Within ML-DFT-r2SCAN, Al2CoSe4 (I-4, No. 82) is found to have an elastic constant C11 of 64 GPa.
CrIr3Y2 (P63/mmc, No. 194) was studied in ML-DFT-r2SCAN, where its rms Fermi velocity ⟨v_F²⟩^(1/2) equals 2.57 ×10⁵ m/s.
Within ML-DFT-r2SCAN, InMn9Ni2 (I-43m, No. 217) is found to have a maximum sphere-projected spin moment of 3.83 Bohr magnetons.
Within ML-r2SCAN+U shifted to the HSE06 gap, Co4GeO8 (P-1, No. 2) is found to have a direct absorption onset at α = 10 μm⁻¹ of 3.54 eV.
Al5AsBiIn5 (P-3m1, No. 164) was studied in ML-DFT-r2SCAN, where its Re(ε) at 633 nm equals -30.5.
AuBa4Ir (C2/c, No. 15) was studied in ML-DFT-r2SCAN, where its ε2^inter(2 eV) equals 8.5.
Within ML-DFT-r2SCAN, Au6F2Sc4Si3V (P4mm, No. 99) is found to have an imaginary part of the relative permittivity at 633 nm of 18.1.
A neutral vacant palladium site in PPdZr2 (P21/m, No. 11) (Pd-rich) was studied in ML-DFT-r2SCAN, where its formation energy without structural relaxation equals 2.24 eV.